Within ML-DFT-r2SCAN, KSrBiTeO6 [P21] is found to have an electronic permittivity by r2SCAN of 4.48.
Within ML-r2SCAN+rVV10 with HSE06 band edges, a rhombohedral MoB$_2$(01$\bar{1}$2) contact on wurtz-stannite Cu$_2$MgSiS$_4$(110) (remark: this method failed a lab check) is found to have an electron barrier of 1.83 eV.
Within ML-DFT-r2SCAN, Cr in dilute solid solution in Ru [I$\bar{4}$3m, #217] is found to have a heat of solution from its element of 0.05 eV.
diamond(001) covered by YRh$_5$ was studied in ML-r2SCAN with HSE06 band edges (remark: this method failed a lab check), where its electron barrier equals 4.17 eV.
Pd$_{12}$Ba$_2$Ge$_7$ [P$\bar{6}$, #174] was studied in ML-DFT-r2SCAN, where its formation energy equals -0.58 eV per atom.
CdPdHf2O7 [Cmcm] was studied in ML-DFT-HSE06, where its electronic permittivity equals 5.45.
bilayer Bi$_3$Te$_4$ was studied in ML-r2SCAN+rVV10 (remark: this method failed a lab check), where its work of separation equals 0.332 J/m².
Within ML-DFT-r2SCAN, a-InGeSe (atomic ratio In:Ge:Se = 25:29:46) (remark: a learned potential made the glass) is found to have a static dielectric constant of 24.7.
AgY$_3$N [Pnma, #62] was studied in ML-DFT-r2SCAN, where its predicted band gap equals 0.00 eV.
Within ML-DFT-r2SCAN, LaCu4Te2 [Cmmm] is found to have a shear modulus of 19.7 GPa.
Within ML-r2SCAN+rVV10, Al(SeH)Se [Pc] is found to have a mean electron effective mass of 0.50 electron masses.
an orthorhombic YSi(010) contact on wurtz-stannite Cu$_2$HgSiS$_4$(010) was studied in ML-r2SCAN+rVV10 with HSE06 band edges (remark: this method failed a lab check), where its electron barrier equals 0.52 eV.
Within ML-r2SCAN+rVV10 with HSE06 band edges, monolayer SnS on a Pd(100) electrode (remark: this method failed a lab check) is found to have an electron barrier of 0.84 eV.
Within ML-r2SCAN+U+rVV10, SrCa2Fe6Br24 [P321] is found to have a mean electron effective mass of 26.7 electron masses.
Within ML-r2SCAN+rVV10 with HSE06 band edges, monazite-type LaVO$_4$(001) covered by monoclinic ScNbO$_4$(010) is found to have a valence offset (film less substrate) of 0.36 eV.
Y2P2GeSi [P4mm] was studied in ML-DFT-HSE06, where its predicted band gap equals 0.00 eV.
a-Si$_{27}$Ca$_{9.5}$O$_{63.5}$ was studied in ML-r2SCAN+rVV10 (remark: a learned potential made the glass), where its density equals 2.52 g/cm³.
Within ML-DFT-HSE06, a-GeSbSeS (atomic ratio Ge:Sb:Se:S = 48:13:26:13) (remark: a learned potential made the glass) is found to have a predicted gap without tail states of 1.56 eV.
an orthorhombic RuSb$_2$(010)/trigonal SiO$_2$(10$\bar{1}$0) stack was studied in ML-r2SCAN+rVV10 (remark: this method failed a lab check), where its work of separation equals 1.48 J/m².
bilayer HfTiTe$_4$ was studied in ML-r2SCAN+rVV10 (remark: this method failed a lab check), where its work of separation equals 0.338 J/m².
monolayer Bi2Se3 on Td-MoTe2 was studied in ML-r2SCAN+rVV10, where its unrelaxed work of separation equals 0.26 J/m².
Within ML-DFT-r2SCAN, amorphous Zr60Co26Ti14 oxide (remark: a learned potential made the glass) is found to have a static dielectric constant of 22.3.
Au$_2$Cu$_7$Fe$_{13}$Zn [Cmmm, #65] was studied in ML-DFT-r2SCAN, where its plasma frequency equals 5.41 eV.
a hexagonal NbSe$_2$(0001) contact on trigonal BaMg$_2$As$_2$(0001) was studied in ML-r2SCAN+rVV10 with HSE06 band edges (remark: this method failed a lab check), where its electron barrier equals 1.39 eV.
Within ML-DFT-r2SCAN, GaN(10$\bar{1}$0) covered by CoIn$_2$ is found to have an interface energy of 1.41 J/m².
Within ML-DFT-r2SCAN, MoB on GaN(000-1) is found to have an interface energy of 2.13 J/m².
Rh4SnSb [Cmcm] was studied in ML-DFT-r2SCAN, where its bulk modulus equals 189 GPa.
Within ML-DFT-r2SCAN, InMgCuSn [F$\bar{4}$3m, #216] is found to have a plasma frequency of 7.19 eV.
Within ML-DFT-HSE06, a neutral missing O atom ($\mathrm{v_{O}}$) in In$_2$Ca$_6$SiP$_4$O$_{21}$ [P2$_1$2$_1$2$_1$, #19] (O-rich conditions) is found to have a formation energy of 4.22 eV.
a-ZrSbTeSe (atomic ratio Zr:Sb:Te:Se = 13:34:31:22) was studied in ML-DFT-r2SCAN (remark: a learned potential made the glass), where its static dielectric constant equals 34.6.
Within ML-DFT-r2SCAN, Ni$_{16}$Mg$_7$CaAs$_{16}$ [P4/mmm, #123] is found to have a predicted band gap of 0.00 eV.
Within ML-DFT-r2SCAN, AuMgHo [P$\bar{6}$2m, #189] is found to have a resistivity at 300 K of 41.5 μΩ cm.